Source of all values: a machine-learned model estimating the named method's output, not calculations or measurements. Some random noise has been added.

Estimated sequential binding energy (energy with which the preformed neutral cluster holds one further neutral interstitial) for interstitial O held at a vacant site bordered by one Bi in substitutional positions in silicon (surrogate HSE06): 2.46 eV.
The surrogate HSE06 number for the pair stabilization energy (energy saved by combining two neutral defects into a neutral complex) of a pair of adjacent defects in zinc-blende AlAs comprising a vacant Al site and Sc on the Al sublattice is about 0.2 eV.
Surrogate HSE06 | one Mo atom in an interstitial position attached to a dopant-vacancy complex of composition As4V in Ge | sequential binding energy (energy with which the preformed neutral cluster holds one further neutral interstitial) | 2.1 eV
According to surrogate HSE06, the defect-pair binding energy for the nearest-neighbour pair of a single Sb atom replacing Mo and an adsorbed vanadium atom in monolayer MoTe2 (remark: all defects neutral) equals about 2.2 eV.
Entry for Ag(001) in contact with β-gallia-type Ga2O3(100) across an interface containing an amount of S equivalent to 0.56 ML (remark: not checked against measurements): surrogate r2SCAN work of separation (relaxed separated slabs minus the joined interface, per unit area, with the impurity on its preferred side) = about 0.0 J/m2.
Using surrogate HSE06, we find that the pair binding energy for an empty Se lattice site next to substitutional Si on the Se site in monolayer WSe2 (remark: all defects neutral) is 0.12 eV.
Going by surrogate r2SCAN, the segregation energy (dopant energy at the best interface site minus that inside the semiconductor) for a single O interstitial at the plane of contact between YGa6 and SiGe(110) (remark: an idealized interface) should be -1.4 eV.
The surrogate r2SCAN number for the interfacial work of separation of WSi2(110) (molybdenum disilicide structure) covered first with O impurities at 2.1e14 cm⁻² and then with Pb(001) (remark: not checked against measurements) is 0.96 J/m2.
Note that the surrogate HSE06 binding energy (neutral pair relative to its separate neutral parts, positive if bound) for Bi occupying one Hf site paired with W at an interstitial site at nearest-neighbour distance in polar orthorhombic HfO2 is about 2.0 eV.
For one Cr atom in place of a host Si atom and Ni on the Si sublattice side by side in SiGe, ordered as zinc blende (the real alloy is random), surrogate HSE06 gives the binding energy (neutral pair relative to its separate neutral parts, positive if bound) as 0.5 eV.
For a single B atom replacing Si at the interface between amorphous ScTaO4 and Si(001) (remark: an idealized interface; a learned potential made the glass), the solute segregation energy (energy with the dopant at its preferred interface site less that with it in the semiconductor) at the surrogate r2SCAN level of theory is -0.2 eV.
The short answer is that the surrogate HSE06 neutral-state binding energy for interstitial H adjacent to the Si-on-As substitution in zinc-blende GaAs is about 1.84 eV.
Modelling Cu(111) on MnP-type NiSi(011) with a sheet density of 6.0e14 Cl atoms per cm² trapped beneath the film (remark: this method has passed no lab check, and failed one on pairs that react) with surrogate r2SCAN+rVV10, one finds that the impurity-modified work of separation is about 0.4 J/m².
Entry for ZnO(10-10) (wurtzite structure) coated with Pd(111), with Mn at 1/4 monolayer coverage at the boundary (remark: not checked against measurements): surrogate r2SCAN relaxed separation work = about 1.6 J/m2.
The value we adopt for the surrogate r2SCAN segregation energy (dopant energy at the best interface site minus that inside the semiconductor) of Ni at an interstitial site at the SiGe(001) face beneath a layer of amorphous SiO1.22N0.52 (remark: an idealized interface; a learned potential made the glass) is -1.2 eV.
